Estimated by a model fitted to DFT

formula	theory	remark	work of separation [J/m²]
AlGaN<sub>2</sub> (100) (Pmc2<sub>1</sub>) [wurtzite (11-20)]/Zn<sub>2</sub>PN<sub>3</sub> (100) (Cmc2<sub>1</sub>)	ML-estimated r²SCAN+rVV10	-	4.17
Nb<sub>4</sub>O<sub>5</sub> (201) (P4<sub>2</sub>/nmc)/PtTe (0001) (R-3m)	ML-estimated r²SCAN+rVV10	-	1.14
Pd (001)/thortveitite-structured Y<sub>2</sub>Si<sub>2</sub>O<sub>7</sub> (111) interface	ML-estimated r²SCAN+rVV10	this method failed a lab check: a work of adhesion's change between two substrates	0.99
YB<sub>6</sub> (111) (Pm-3m)/Ti (0001) (P6<sub>3</sub>/mmc)	ML-estimated r²SCAN+rVV10	-	4.24